Machine-learning estimates, not calculations

formula; theory; remark; work of separation W_sep [J/m2]
Nb₃Pt(110) covered by CuMnAs(001); ML-estimated r2SCAN+rVV10; -; 3.98
tetragonal ZrO₂(001) covered by NaTmS₂(10-14); ML-estimated r2SCAN+rVV10; -; 0.85
Ca₄P₂O(001) covered by YPtSb(100); ML-estimated r2SCAN+rVV10; -; 1.74
Na(100) covered by Au(100); ML-estimated r2SCAN+rVV10; -; 1.71
GaGeTe(0001) covered by Ti₂Se(100); ML-estimated r2SCAN+rVV10; this method failed a lab check: work of separation; 1.3
AlB2-type YSi₂(10-10) covered by MoSi₂(001); ML-estimated r2SCAN+rVV10; -; 2.19
Pmmn Cu3Sn(100) on P63/mmc Ta2AlC(0001); ML-estimated r2SCAN+rVV10; -; 3.78
HgCdTe₂(100) [zincblende (110)] covered by Si(110); ML-estimated r2SCAN+rVV10; -; 1.45
P21/m TaSe3(001) on F-43m TiCoSb(110); ML-estimated r2SCAN+rVV10; this method failed a lab check: work of separation; 1.4
Ta₂C(10-10) covered by Pd₅B₂(201); ML-estimated r2SCAN+rVV10; -; 4.85
TlBiTe₂(0001) covered by BP(110); ML-estimated r2SCAN+rVV10; -; 0.57
SrO(100) covered by Hf₅Te₄(100); ML-estimated r2SCAN+rVV10; this method failed a lab check: work of separation; 0.28